Surrogate-model predictions

{"compound": "P-3m1 Ta2C(10-10) on Cmcm InVO4(011)", "method": "ML-predicted r2SCAN+rVV10", "remark": "this method failed a lab check: work of separation", "interface separation energy [J m⁻²]": 3.1}
{"compound": "AlTaO4(010) grown on ScAuSn(100)", "method": "ML-predicted r2SCAN+rVV10", "interface separation energy [J m⁻²]": 1.7}